* Hf3Sc on amorphous Al2O3: ML-r²SCAN (remark: a learned potential made the glass; this method failed a lab check) effective work function 3.57 eV
* monoclinic Ag2SiS3(10-1)/orthorhombic GeSe(100) interface: ML-r²SCAN+rVV10 with HSE06 band edges valence offset (film less substrate) -0.98 eV
* V2Ga4FeIrBr6Cl16 [Pm]: ML-r²SCAN+U+rVV10 hole mass 15.9 m_e
* CaAl2Sn2 [P-3m1, no. 164]: ML-HSE06 predicted band gap 0.00 eV
* Zn5Re2N8 [P-4, no. 81]: ML-HSE06 electronic permittivity 6.19
* Pt3Au in contact with amorphous HfO2, with 2 O/nm² at the interface: ML-r²SCAN (remark: a learned potential made the glass; this method failed a lab check) effective work function 5.66 eV
* Zn2FeSbO6 [P1, no. 1]: ML-r²SCAN+U and HSE06 electronic permittivity 4.46
* Bi2CoInO6 [P1]: ML-r²SCAN+U and HSE06 electronic permittivity 5.77
* ordered Hg0.5Cd0.5Te [Pmn21, no. 31], mercury-site lanthanum, at the chemical potential limit most favorable to the defect: ML-r²SCAN+rVV10 with HSE06 band edges (remark: further charges may be stable) formation energy with Fermi level in mid gap 1.17 eV
* FeGa3Ag2 [Pbcn], Ga and Ag on each other's sites, charge: 0: ML-r²SCAN energy to exchange two nearby atoms 0.40 eV
* trigonal SnS2(0001)/tetragonal Ba2OTe(001) interface: ML-r²SCAN+rVV10 with HSE06 band edges valence offset (film less substrate) -1.88 eV
* Ba2Ga2Se5 [P-3m1]: ML-r²SCAN electronic permittivity by r2SCAN 6.12
* Al3Hf in contact with amorphous Al2O3, with 4.5 O/nm² at the interface: ML-r²SCAN (remark: a learned potential made the glass; this method failed a lab check) effective work function 3.61 eV
* V2CoPd [P4/mmm, no. 123]: ML-r²SCAN plasma frequency 4.58 eV
* MgC12N2H10Cl2 [P-1, no. 2], (1-11) surface, from the bulk band edges: ML-r²SCAN+rVV10 ionization energy 6.31 eV
* SnZr4W4 [I4/mmm, no. 139], (110) surface: ML-r²SCAN work function 4.23 eV
* solid solution of strontium in nickel at a temperature of 700 K: ML-r²SCAN free energy of segregation to grain boundaries -2.18 eV
* N2SeS2Te2 [C2/c, no. 15], (310) surface: ML-r²SCAN+rVV10 surface energy 0.18 J/m2
* MgCdSn2As4 [I-4], Sb on Sn's site: ML-r²SCAN+rVV10 with HSE06 band edges (remark: further charges may be stable) transition level above valence band (+1/0) 0.81 eV
* 1L MoSSe (Se side down) on a Pb(110) electrode: ML-r²SCAN+rVV10 unrelaxed work of separation 0.42 J/m²
* ZnGaSe2 [Pm, no. 6]: ML-r²SCAN+rVV10 hole mass 0.53 m_e
* monolayer PtSe2 on VTe2: ML-r²SCAN+rVV10 with HSE06 band edges (remark: this method failed a lab check) electron barrier 0.81 eV
* a-ZnO–In2O3–ZrO2 (83.7 mol% ZnO, 8.7 mol% In2O3, 7.6 mol% ZrO2): ML-r²SCAN+rVV10 (remark: a learned potential made the glass) Young's modulus 97 GPa
* La6O8Se [R-3, no. 148], hydrogen at an interstitial site: ML-HSE06 (remark: further charges may be stable) transition level above valence band (+1/0) 2.82 eV
* Li2SiTe3 [Cmc21], Li vacancy: an ML model of the study of a defect (r²SCAN, against HSE06's band edges) (remark: further charges may be stable) defect's formation energy in mid-gap, under the growth that favours it 0.29 eV
* bilayer FeBr3 (group 12): ML-r²SCAN+rVV10 (remark: this method failed a lab check) work of separation 0.202 J/m²
* amorphous Ge64Ga17Te19: ML-r²SCAN+rVV10 (remark: a learned potential made the glass) density 5.36 g/cm³
* Zr3Fe2Ga3 [Immm, no. 71]: ML-r²SCAN predicted band gap 0.00 eV
* 3C-SiC(110) with a ScGa overlayer: ML-r²SCAN interface energy 1.54 J/m²
* 1L GaSe on a TiN(110) electrode: ML-r²SCAN+rVV10 unrelaxed work of separation 1.57 J/m²
* CaGdGaGeO6 [Pm, no. 6]: ML-r²SCAN shear modulus 102 GPa
* Os2Be2AlSiH [P1, no. 1], temperature: 300: ML-r²SCAN mean lattice thermal conductivity with one isotope of each element at 300 K by the Boltzmann equation in r2SCAN 15.7 W/(m K)